| compound | symmetry | theory | remark | result |
|---|---|---|---|---|
| Ta₃BeB₅ | P6̄2m, no. 189 | ML-DFT-r2SCAN | - | formation energy -0.69 eV per atom |
| Ni(111) (Fm3̄m) with a GdGaO₃(001) (Pnma) overlayer | - | ML-r²SCAN+rVV10 | this method failed a lab check | work of separation 2.21 J/m² |